1. Mg3Al2N4 in C2/c, No. 15: ML-r2SCAN electron polaron binding energy 86 meV
2. SrScAlO4 in Imma, No. 74: ML-r2SCAN electron polaron binding energy 219 meV
3. BeSnAsP in Cc, No. 9: ML-r2SCAN electron polaron binding energy 5 meV
4. MnFeGeO5 in Pnma, No. 62: ML-r2SCAN electron polaron binding energy 186 meV
5. LiAgS in Cmme, No. 67: ML-r2SCAN+rVV10 and r2SCAN electron polaron binding energy 33 meV
6. SrCa3Se3S in P6_3/mmc, No. 194: ML-r2SCAN+rVV10 and r2SCAN electron polaron binding energy 56 meV
7. MgCa2SbN in C2, No. 5: ML-r2SCAN electron polaron binding energy 25 meV
8. Bi2GeO5 in Pnma: ML-r2SCAN electron polaron binding energy 123 meV
9. sodium yttrium orthosilicate in Pnma, No. 62: ML-r2SCAN electron polaron binding energy 160 meV
10. Hf2Mg8HIO11 in P2_1/m, No. 11: ML-r2SCAN electron polaron binding energy 174 meV
11. Ba3SrTa2O9 in P-1, No. 2: ML-r2SCAN electron polaron binding energy 232 meV
12. Ca13Sn4As12P2 in Fmm2, No. 42: ML-r2SCAN electron polaron binding energy 20 meV